Task: estimate the ML-r²SCAN result for Sr₂ScPd₃Bi₄ [No. 194].
Answer: elastic constant (C12) 60 GPa

Q: What does ML-r²SCAN+rVV10 give for Sr₆Sb₂N [No. 14]?
A: The elastic constant (C12) is 20 GPa.